Machine-learning estimates for known or invented materials (not calculations)

When a-Ge18As30S52 (at.%) is calculated with ML-r²SCAN+rVV10 (remark: a learned potential made the glass), the density is 3.24 g/cm³.

When amorphous Si76B16Zr8 oxide is calculated with ML-r²SCAN+rVV10 (remark: a learned potential made the glass), the density is 2.37 g/cm³.

We ran ML-r²SCAN+rVV10 on amorphous Hf79Nb11Si10 oxide (remark: a learned potential made the glass) and found that its density is 8.15 g/cm³.

We ran ML-r²SCAN+rVV10 on a-(Ta2O5)0.604(Bi2O3)0.198(HfO2)0.198 (remark: a learned potential made the glass) and found that its density is 8.14 g/cm³.

When Ga69Fe21Ni10 metallic glass (at.%) is calculated with ML-r2SCAN (remark: a learned potential made the glass), the density is 7.16 g/cm³.

We ran ML-r²SCAN+rVV10 on a-(Ta2O5)0.37(GeO2)0.63 (remark: a learned potential made the glass) and found that its density is 5.90 g/cm³.

When a-(Al2O3)0.29(TiO2)0.542(HfO2)0.168 is calculated with ML-r²SCAN+rVV10 (remark: a learned potential made the glass), the density is 4.53 g/cm³.

When a-Ge12As10Te72S6 (at.%) is calculated with ML-r²SCAN+rVV10 (remark: a learned potential made the glass), the density is 5.31 g/cm³.

We ran ML-r²SCAN+rVV10 on amorphous Sb11Lu40Se49 (remark: a learned potential made the glass) and found that its density is 8.08 g/cm³.

We ran ML-r²SCAN+rVV10 on amorphous W35Sn27Bi21Zn17 oxide (remark: a learned potential made the glass) and found that its density is 6.80 g/cm³.

When amorphous Al75Bi18Au7 oxide is calculated with ML-r²SCAN+rVV10 (remark: a learned potential made the glass), the density is 4.96 g/cm³.

We ran ML-r²SCAN+rVV10 on a-(ZnO)0.71(In2O3)0.29 (remark: a learned potential made the glass) and found that its density is 6.28 g/cm³.

When a-(ZnO)0.577(In2O3)0.227(SnO2)0.196 is calculated with ML-r²SCAN+rVV10 (remark: a learned potential made the glass), the density is 6.37 g/cm³.

We ran ML-r²SCAN+rVV10 on amorphous K89Ba6Ta5 oxide (remark: a learned potential made the glass) and found that its density is 3.48 g/cm³.

When amorphous La75Al16Zr5Hf4 oxide is calculated with ML-r²SCAN+rVV10 (remark: a learned potential made the glass), the density is 5.98 g/cm³.

When amorphous Si93Ni7 oxynitride with 20% N is calculated with ML-r²SCAN+rVV10 (remark: a learned potential made the glass), the density is 2.53 g/cm³.

We ran ML-r²SCAN+rVV10 on amorphous Si37B32Ti23Ca8 oxide (remark: a learned potential made the glass) and found that its density is 2.53 g/cm³.

We ran ML-r²SCAN+rVV10 on amorphous Si51B35P14 oxide (remark: a learned potential made the glass) and found that its density is 2.14 g/cm³.

When a-(La2O3)0.681(HfO2)0.319 is calculated with ML-r²SCAN+rVV10 (remark: a learned potential made the glass), the density is 6.80 g/cm³.

When a-B0.79Si0.21O1.376N0.153 is calculated with ML-r²SCAN+rVV10 (remark: a learned potential made the glass), the density is 2.05 g/cm³.

We ran ML-r2SCAN on a-Zr79N21 (at.%) (remark: a learned potential made the glass) and found that its density is 6.44 g/cm³.

When a-(Nb2O5)0.491(Al2O3)0.361(MgO)0.148 is calculated with ML-r²SCAN+rVV10 (remark: a learned potential made the glass), the density is 4.07 g/cm³.

We ran ML-r2SCAN on Co77Nb12B11 metallic glass (at.%) (remark: a learned potential made the glass) and found that its density is 8.63 g/cm³.

We ran ML-r²SCAN+rVV10 on a-Hf0.91Sc0.09O1.146N0.539 (remark: a learned potential made the glass) and found that its density is 9.49 g/cm³.